Properties predicted by machine learning for materials that may not exist (not calculations):

Q: What does ML-r2SCAN shifted to the HSE06 gap give for alpha-samarium metaborate?
A: The refractive index at long wavelengths is 1.73.

Task: estimate the ML-r2SCAN+rVV10 shifted to the HSE06 gap result for Al4As3P [P-43m].
Answer: refractive index at long wavelengths 2.81

Task: estimate the ML-r2SCAN+rVV10 shifted to the HSE06 gap result for C3H5F5O2Cl [P21/c].
Answer: refractive index at long wavelengths 1.517

Q: What does ML-r2SCAN+U shifted to the HSE06 gap give for K5Cu3O4 [Cmcm]?
A: The refractive index at long wavelengths is 1.80.

Task: estimate the ML-r2SCAN shifted to the HSE06 gap result for RhNbO4 [P21/c].
Answer: refractive index at long wavelengths 2.73

Q: What does ML-r2SCAN shifted to the HSE06 gap give for MgZnCdHgO4 [Pc]?
A: The refractive index at long wavelengths is 2.11.

Q: What does ML-r2SCAN+rVV10 shifted to the HSE06 gap give for LiInGeTe4 [I-4]?
A: The refractive index at long wavelengths is 2.90.

Q: What does ML-r2SCAN+rVV10 shifted to the HSE06 gap give for Er2GeI2 [R-3m]?
A: The refractive index at long wavelengths is 3.37.

Task: estimate the ML-r2SCAN+rVV10 shifted to the HSE06 gap result for YPSe3S [P-1].
Answer: refractive index at long wavelengths 2.50

Task: estimate the ML-r2SCAN+rVV10 shifted to the HSE06 gap result for Mn6H8KNO4 [C2/c].
Answer: refractive index at long wavelengths 2.08

Q: What does ML-r2SCAN shifted to the HSE06 gap give for AgLi3TiS4 [P-43m]?
A: The refractive index at long wavelengths is 2.09.

Q: What does ML-r2SCAN+rVV10 shifted to the HSE06 gap give for KCdCuS2 [P2/c]?
A: The refractive index at long wavelengths is 2.13.